Rough figures, taken from calculations and perturbed at random

The (Al_{Ge} + Hf_{Ge}) complex in alpha-quartz germanium(IV) oxide was studied in approximate HSE06, where its binding energy for neutral pair from neutral constituents (positive if bound) equals 0 eV. Ge on Al's site next to interstitial N in wurtzite AlN [P63mc] was studied in approximate HSE06, where its binding energy for E_F at midgap (positive if bound) equals 0.57 eV. The (Sn_{Hf} + Li_{i}) complex in monoclinic hafnium(IV) oxide [P2_1/c, no. 14] was studied in approximate HSE06, where its binding energy for neutral pair from neutral constituents (positive if bound) equals 0.98 eV. Within approximate HSE06, the (Cu_{Ga} + S_{As}) complex in zinc-blende gallium monoarsenide [F-43m, no. 216] is found to have an E_c − ε(0/-1) of 1.35 eV. Migration of the Ga_{Si}–V_{Si} pair in 4H-carborundum (q=-2, unpaired electrons: 3) was studied in approximate r²SCAN (remark: The lowest form has the vacancy as far from the guest as the definition allows, so they may repel, and be kept together only by the definition; At the lowest form or the saddle a carrier is only weakly bound, and spreads over much of the supercell; If the spin changes on the way, to 1 unpaired electrons, the barrier in r2SCAN could be as low as 3.64 eV; If the spin changes on the way, to 1 unpaired electrons, the barrier in HSE06 could be as low as 3.52 eV), where its migration barrier within the (0 0 1) plane equals 3.53 eV. Within approximate HSE06, the (Mg_{Al} + V_{La}) complex in rhombohedral lanthanum aluminium oxide is found to have a binding energy for E_F at midgap (positive if bound) of -0.27 eV. C on Al's site next to Zr on Al's site in alpha-Al2O3 [R-3c] was studied in approximate HSE06 (remark: C_Al–Zr_Al(-4) has rearranged away from the named sites; the host may rearrange around C_Al–Zr_Al(-4); the host may rearrange around C_Al(-3)), where its binding energy for E_F at the CBM (positive if bound) equals 4.57 eV. Within approximate HSE06, the (Li_{Ga} + Zn_{Ga}) complex in beta-gallium sesquioxide is found to have a binding energy for (Li_{Ga}–Zn_{Ga})^{-3} from Li_{Ga}^{-2} + Zn_{Ga}^{-1} (positive if bound) of -0.26 eV. Within approximate HSE06, the (Cd_{Ga} + Li_{i}) complex in hexagonal gallium mononitride is found to have a binding energy for E_F at the VBM (positive if bound) of 0.21 eV. Within approximate HSE06, the (N_{O} + Y_{Zr}) complex in m-zirconium(IV) oxide is found to have an E_c − ε(+1/-2) of 2.61 eV. The (W_{Hf} + Y_{Hf}) complex in ordered Hf0.5Zr0.5O2 [Pc, no. 7] (atomically ordered alloy) was studied in approximate HSE06, where its binding energy for (W_{Hf}–Y_{Hf})^{-1} from W_{Hf}^{0} + Y_{Hf}^{-1} (positive if bound) equals 0.19 eV. The (N_{O} + P_{Si}) complex in zircon-type hafnium(IV) silicate was studied in approximate HSE06 (remark: N_O–P_Si(+6) may not be converged; N_O–P_Si(+5) may not be converged; the host may rearrange around N_O–P_Si(+6)), where its ε(+6/+5) − E_v equals 0.5 eV.